Surrogate-model predictions

Within ML-predicted r2SCAN+rVV10, ScNiSb(110) on hexagonal MoTe2(0001) is found to have a W_sep of 0.72 J m-2.

SrPd5(11-21) on LiPb(11-20) was studied in ML-predicted r2SCAN+rVV10, where its W_sep equals 2.09 J m-2.